A fitted model's guesses for real and hypothetical materials:

When the (111) surface of NbMn2Co3 (space group Cmmm) is calculated with ML-DFT (r2SCAN), the surface energy per unit area is 2.60 J/m2.
We ran ML-r2SCAN with HSE06 band edges on the Nb2AlC/c-BN(001) interface (remark: this method failed a lab check) and found that its Schottky barrier height for electrons is 2.71 eV.
We ran ML-r2SCAN+rVV10 with HSE06 band edges on Nb(110) on MgWO4(010) (wolframite structure) and found that its Schottky barrier height for electrons is 0.51 eV.
We ran ML-r2SCAN with HSE06 band edges on the YIr/AlGaN2(0001) interface (remark: this method failed a lab check) and found that its Schottky barrier height for electrons is 1.24 eV.